ML estimates (not simulated directly).

crystal, space group, theory, least unscreened plasma energy over polarisations [eV]
hexagonal CrH (chromium(I) hydride), P63/mmc, ML-DFT-r2SCAN, 2.61
tetragonal Li3Rh4Y, P4/mmm, ML-DFT-r2SCAN, 4.95
rhombohedral InNb6Ta, R-3m, ML-DFT-r2SCAN, 3.68
rhombohedral HoRh4Sc3, R-3m, ML-DFT-r2SCAN, 4.71
trigonal Au6Ba2Ge, P-3m1, ML-DFT-r2SCAN, 3.87
orthorhombic CaGe4Pt2Y, Amm2, ML-DFT-r2SCAN, 3.32
rhombohedral Al6CuLa2Si4, R-3m, ML-DFT-r2SCAN, 1.78
monoclinic Ga2Ti6Zn, C2/m, ML-DFT-r2SCAN, 1.77
LaGa2Ag4Te2Ir, P-3m1, ML-DFT-r2SCAN, 1.75
tetragonal BMgPd3, I4/mcm, ML-DFT-r2SCAN, 4.20
Sc6C4Ga, Cmcm, ML-DFT-r2SCAN, 0.79
cubic Bi7Pd8RhY8, F-43m, ML-DFT-r2SCAN, 1.49